# Learned estimates of DFT results for possibly hypothetical materials

Formula & Space group & Case & Theory & Remark & Result \\
\hline
BaMg2Bi2 & P-3m1, trigonal & Zr incorporated on the Bi sublattice, defect formation energy minimized over growth conditions & ML-r²SCAN+rVV10 with HSE06 band edges & further charges may be stable & E_form at the VBM (q = 0) 2.3 eV \\
AgLiGa2S4 & I-42m, tetragonal & at T = 300 K & ML-r2SCAN & - & lattice component of thermal conductivity (κ_l) 4 W/(m K) \\
Mg2Ni5In & I4/mmm, tetragonal & - & ML-r2SCAN & - & lowest-energy plasmon 14 eV \\
NiIn2Pt & Pmmn, orthorhombic & - & ML-r2SCAN & - & formation energy E_f calculated with spin–orbit coupling (SOC) -0.3 eV/atom \\
Sr3Rh2 & R-3, rhombohedral & - & ML-r2SCAN & - & average interband ε₂ between 800 and 2500 nm 24 \\
GaVO4 & I-4 & - & ML-r²SCAN+rVV10 & - & max. atomic-sphere spin moment m_s 0.8 μB \\
Mg2AgRh & Cmcm & - & ML-r2SCAN & - & wavelength of the dip in R(λ) 442 nm \\
Ca4Ir3Si & Pmm2, orthorhombic & - & ML-r2SCAN & - & spectral width of the indefinite-permittivity range 0.01 eV \\
Pa2ZnAl3 & P63/mmc, hexagonal & - & ML-r2SCAN & - & reflectivity at 633 nm 63 % \\
Ca2GdRu & P4mm, tetragonal & - & ML-r2SCAN & - & lowest-energy plasmon 10 eV \\
Au3InAgSn & P21/m, monoclinic & - & ML-r2SCAN & - & interband part of Im ε(ω) at a photon energy of 5 eV 4.0 \\
InGaSe3 & Cmc21, orthorhombic & (010) surface & ML-r²SCAN+rVV10 & - & average surface stress (f_xx + f_yy)/2 (positive in tension) 0.0 N/m \\
KSr2Np2Sn2O8(AsO4) & I41/acd & - & ML-HSE06 & - & mean atomic volume 15 Å^3/atom \\
Gd10Te6Se4Br5Cl5 & Pmma, orthorhombic & - & ML-r²SCAN+rVV10 & - & θ_CW -11 K \\
AlSiSe3 & P-31m, trigonal & - & ML-r²SCAN+rVV10 shifted to the HSE06 gap & - & Abbe number 11 \\
SnSe2 & P-3m1 & Fe on Sn's site, in the growth that favours it most & ML-r²SCAN+rVV10 with HSE06 band edges & further charges may be stable & E_form at the VBM (q = +1) 0.5 eV \\
Sr(OH)Br & C2/m & - & ML-r²SCAN and HSE06 & - & Δn 0.03 \\
HfSnNb14 & Cmmm, orthorhombic & - & ML-r2SCAN & - & L* (CIELAB colour) 80 \\
P3YO6 & R3, rhombohedral & - & ML-r²SCAN+U & - & effective hole mass parallel to the ab plane 2.6 m_e \\
RbY18Au38 & P4/mmm, tetragonal & - & ML-r2SCAN & - & reflectivity at 450 nm 43 % \\
Ba3Mg2Bi2Sb2 & C2/m, monoclinic & - & ML-r²SCAN+rVV10 & - & interband part of Im ε(ω) at a photon energy of 1.25 eV 1.9 \\
ScVWO7 & P213, cubic & - & ML-HSE06 & - & mean atomic volume 18 Å^3/atom \\
KTl(SH)2 & I4/m, tetragonal & - & ML-r²SCAN shifted to the HSE06 gap & - & photon energy hν at the 1 per micron onset of direct absorption 3.0 eV \\
BaSrCa2 & P4mm, tetragonal & - & ML-r2SCAN & - & lowest-energy plasmon 6 eV \\
YMgGaAu & F-43m, cubic & - & ML-r2SCAN & - & interband part of Im ε(ω) at a photon energy of 3 eV 14 \\
Y2O3 & Ia-3 & Mg on Y's site & ML-r²SCAN with HSE06 band edges & further charges may be stable & charge-state transition level (0/-) under the CBM 4.5 eV \\
Zr2SbAs & P63/mmc, hexagonal & - & ML-r2SCAN & - & elastic anisotropy (universal index) 0.9 \\
Eu2CoNi3Sb3P & P21, monoclinic & - & ML-r2SCAN & - & total density of states (TDOS) at E_F 0.59 per eV per atom \\
CaZrNi2Ga & Imm2 & - & ML-r2SCAN & - & cohesive energy including spin-orbit coupling 4.3 eV/atom \\
KSr3NbO6 & R-3c, rhombohedral & - & ML-r2SCAN & - & r²SCAN energy gap without spin-orbit interaction 3.9 eV \\
Sr2RhNi3Ga4 & P-4m2, tetragonal & - & ML-r2SCAN & - & ρλ product along the best axis 13 ×10⁻¹⁶ Ω m² \\
CaAgOF & P4/nmm, tetragonal & - & ML-r2SCAN & - & hydrostatic pressure coefficient of the energy gap 15 meV/GPa \\